# Machine-learning estimates for real and hypothetical materials (not simulated directly)

compound	symmetry	case	method	remark	result
triclinic K6BaLiBi3	P1, #1	Ba_Bi, growth conditions most conducive to defect formation	ML-r²SCAN with HSE06 band edges	further charges may be stable	formation energy ΔE_f with the Fermi level at the center of the bandgap 1.53 eV
orthorhombic Li3PO4	Pmn21, #31	Lu_Li, growth conditions most conducive to defect formation	ML-r²SCAN with HSE06 band edges	further charges may be stable	formation energy ΔE_f with the Fermi level at the center of the bandgap 2.37 eV
rhombohedral ZnTiO3	R3m, #160	P_i	an ML model of the study of a defect (r²SCAN, against HSE06's band edges)	further charges may be stable	defect formation energy (DFE) with E_F at the center of the band gap, under defect-favoring growth conditions 0.42 eV
trigonal Zn3TeSe2	P3m1, #156	Li_Te	an ML model of the study of a defect (r²SCAN+rVV10, against HSE06's band edges)	further charges may be stable	defect formation energy (DFE) with E_F at the center of the band gap, under defect-favoring growth conditions 1.38 eV
CaAl2N2	P63/mmc	S on N's site, in the growth that favours it most	ML-r²SCAN with HSE06 band edges	further charges may be stable	formation energy ΔE_f with the Fermi level at the center of the bandgap 2.42 eV
orthorhombic RbAgSe4	P212121, #19	C_Se, growth conditions most conducive to defect formation	ML-r²SCAN+rVV10 with HSE06 band edges	further charges may be stable	formation energy ΔE_f with the Fermi level at the center of the bandgap 3.55 eV
W2Se3S	P63/mmc	interstitial H	an ML model of the study of a defect (r²SCAN+rVV10, against HSE06's band edges)	further charges may be stable	defect formation energy (DFE) with E_F at the center of the band gap, under defect-favoring growth conditions 1.69 eV
KNb3O8	Cmcm	Fe on Nb's site, in the growth that favours it most	ML-r²SCAN with HSE06 band edges	further charges may be stable	formation energy ΔE_f with the Fermi level at the center of the bandgap 1.71 eV
monoclinic TiGe2O6	C2/c, #15	F_O, growth conditions most conducive to defect formation	ML-r²SCAN with HSE06 band edges	further charges may be stable	formation energy ΔE_f with the Fermi level at the center of the bandgap -0.42 eV
SrLiAs	P63/mmc	Cu on As's site, in the growth that favours it most	ML-r²SCAN with HSE06 band edges	further charges may be stable	formation energy ΔE_f with the Fermi level at the center of the bandgap 1.63 eV
YCu2ScTe2Se2	P21/m	interstitial H	an ML model of the study of a defect (r²SCAN, against HSE06's band edges)	further charges may be stable	defect formation energy (DFE) with E_F at the center of the band gap, under defect-favoring growth conditions 1.63 eV
cubic Bi3Ga5O12	Ia-3d, #230	v_O, growth conditions most conducive to defect formation	ML-r²SCAN with HSE06 band edges	further charges may be stable	formation energy ΔE_f with the Fermi level at the center of the bandgap 2.10 eV
monoclinic TeO2	C2/c, #15	Cl_O, growth conditions most conducive to defect formation	ML-r²SCAN+rVV10 with HSE06 band edges	further charges may be stable	formation energy ΔE_f with the Fermi level at the center of the bandgap 1.71 eV
rhombohedral MgPtS3	R-3, #148	Pt_Mg, growth conditions most conducive to defect formation	ML-r²SCAN+rVV10 with HSE06 band edges	further charges may be stable	formation energy ΔE_f with the Fermi level at the center of the bandgap 0.77 eV
trigonal SrCa2P2	P-3m1, #164	W_P, growth conditions most conducive to defect formation	ML-r²SCAN+rVV10 with HSE06 band edges	further charges may be stable	formation energy ΔE_f with the Fermi level at the center of the bandgap 3.38 eV
monoclinic Ba2GeTe2Se2	P21/m, #11	Ga_Ge, growth conditions most conducive to defect formation	ML-r²SCAN+rVV10 with HSE06 band edges	further charges may be stable	formation energy ΔE_f with the Fermi level at the center of the bandgap 0.05 eV
triclinic C11H19N4O4P	P-1, #2	O_i, growth conditions most conducive to defect formation	ML-r²SCAN with HSE06 band edges	further charges may be stable	formation energy ΔE_f with the Fermi level at the center of the bandgap 2.12 eV
rhombohedral Mg3ZnSi3As6Se	R3, #146	v_Zn, growth conditions most conducive to defect formation	ML-r²SCAN with HSE06 band edges	further charges may be stable	formation energy ΔE_f with the Fermi level at the center of the bandgap 1.36 eV
rhombohedral Bi2Se2S	R3m, #160	vanadium at the Bi position, growth conditions most conducive to defect formation	ML-r²SCAN+rVV10 with HSE06 band edges	further charges may be stable	formation energy ΔE_f with the Fermi level at the center of the bandgap 0.84 eV
triclinic Mg2Sc2S5	P-1, #2	v_S, growth conditions most conducive to defect formation	ML-r²SCAN with HSE06 band edges	further charges may be stable	formation energy ΔE_f with the Fermi level at the center of the bandgap 0.72 eV
Ca2SiO4	Pnma	N on O's site, in the growth that favours it most	ML-r²SCAN with HSE06 band edges	further charges may be stable	formation energy ΔE_f with the Fermi level at the center of the bandgap 1.95 eV
La2O2Se	I4/mmm	Se on O's site, in the growth that favours it most	ML-r²SCAN with HSE06 band edges	further charges may be stable	formation energy ΔE_f with the Fermi level at the center of the bandgap 2.86 eV
Mg3ZnSe4	P-43m	N on Se's site, in the growth that favours it most	ML-r²SCAN+rVV10 with HSE06 band edges	further charges may be stable	formation energy ΔE_f with the Fermi level at the center of the bandgap 1.84 eV
chalcopyrite ZnSiSb2	-	Ge_Si, growth conditions most conducive to defect formation	ML-r²SCAN+rVV10 with HSE06 band edges	further charges may be stable	formation energy ΔE_f with the Fermi level at the center of the bandgap -0.03 eV
orthorhombic SrCuScSe2S	Cmcm, #63	Pd_Sc, growth conditions most conducive to defect formation	ML-r²SCAN with HSE06 band edges	further charges may be stable	formation energy ΔE_f with the Fermi level at the center of the bandgap 1.01 eV
monoclinic Ag2Al2Se3S	C2, #5	Hf_Al, growth conditions most conducive to defect formation	ML-r²SCAN with HSE06 band edges	further charges may be stable	formation energy ΔE_f with the Fermi level at the center of the bandgap 1.33 eV
cubic RaSr3F8	Pm-3m, #221	Al_Ra, growth conditions most conducive to defect formation	ML-r²SCAN with HSE06 band edges	further charges may be stable	formation energy ΔE_f with the Fermi level at the center of the bandgap -0.33 eV
monoclinic Ba7Bi4O	C2/m, #12	H_i	an ML model of the study of a defect (r²SCAN+rVV10, against HSE06's band edges)	further charges may be stable	defect formation energy (DFE) with E_F at the center of the band gap, under defect-favoring growth conditions 0.36 eV
cubic Y3Au3Bi4	I-43d, #220	K_i, growth conditions most conducive to defect formation	ML-r²SCAN+rVV10 with HSE06 band edges	further charges may be stable	formation energy ΔE_f with the Fermi level at the center of the bandgap 4.23 eV
Pb4MgS5	I4/m	Bi on Pb's site, in the growth that favours it most	ML-r²SCAN+rVV10 with HSE06 band edges	further charges may be stable	formation energy ΔE_f with the Fermi level at the center of the bandgap 0.00 eV
tetragonal BaPr2FeS5	I4/mcm, #140	S_Ba, growth conditions most conducive to defect formation	ML-r²SCAN+rVV10 with HSE06 band edges	further charges may be stable	formation energy ΔE_f with the Fermi level at the center of the bandgap 1.76 eV
SrY2S4	Cmcm	Pt on Y's site, in the growth that favours it most	ML-r²SCAN+rVV10 with HSE06 band edges	further charges may be stable	formation energy ΔE_f with the Fermi level at the center of the bandgap 1.77 eV